Approximate values from a learned model (not first-principles results)

1. Zn10Co3Cu5Ni8Pd4 (P-3m1): ML-DFT-r2SCAN permittivity at 633 nm (ε2) 16.2
2. MnCu2Zn9 (I41/amd): ML-DFT-r2SCAN reflectance (550 nm) 67.1 %